## Ce3Er2Rh6C10S4 (space group P1, triclinic)
ML-r2SCAN results
remark: 4f moments left out
logarithmic derivative of the magnetic moment with respect to volume: 1.09

## LuPaO4 (space group P2/c, monoclinic)
ML-r²SCAN with spin–orbit coupling results
r2SCAN gap with SOC: 3.14 eV

## AgScO2(01-12) covered by VN(100)
ML-r²SCAN+rVV10 results
interface dipole barrier: 0.10 eV

## ZnInAlTe3Se (space group R3)
ML-r²SCAN+rVV10 results
effective mass of electrons along the crystallographic c axis: 0.35 m_e

## Cs2RbRhF6 (space group Fm-3m, cubic)
ML-r²SCAN shifted to the HSE06 gap results
direct absorption onset at α = 1 μm⁻¹: 6.67 eV

## NdIn2FeSe5O (space group C2/m, monoclinic)
ML-r²SCAN shifted to the HSE06 gap results
remark: 4f levels left out
predicted optical absorption onset relative to E_g: 0.164 eV

## NdCrO4 (space group I4_122, tetragonal)
ML-r²SCAN+U results
constant-volume specific heat (Cv, 298 K): 0.443 kJ/(kg K)

## Rb10Am2IrF26 (space group P-3m1, trigonal)
ML-r2SCAN results
largest gap in the vibrational density of states (VDOS): 91 cm-1

## Sr2Cr2TaS5 (space group C2/m)
ML-r2SCAN results
largest gap in the vibrational density of states (VDOS): 13 cm-1

## (001)-oriented FrKS surface (space group P4/nmm, tetragonal)
ML-r²SCAN+rVV10 results
predicted band gap at the surface: 1.89 eV

## CsBa2Mn2W3O16 (space group P-1, triclinic), interstitial O
ML-HSE06 results
remark: further charges may be stable
(0/+1) defect level below the bottom of the conduction band: 1.73 eV

## CuH10Sb4O16 (space group P-1, triclinic)
ML-r²SCAN+rVV10 shifted to the HSE06 gap results
direct absorption coefficient at 589 nm: 0.0 per μm

## Ag2Ga8Sb (space group P4/mmm, tetragonal)
ML-r2SCAN results
ε_2 at 633 nm: 27.0

## Mn4Al9Cr2Fe3Ru6 (space group R3m, rhombohedral)
ML-r2SCAN results
degree of spin polarization of the current: 11 %

## LaAm2O2 (space group I4/mmm, tetragonal)
ML-r²SCAN+rVV10 results
remark: probably metallic, and in good metals electrons carry most of the heat
theoretical minimum κ_L: 0.548 W/(m K)

## Fe5Al3Ge2 (space group Cmcm, orthorhombic)
ML-r2SCAN results
largest intraband plasma frequency: 3.42 eV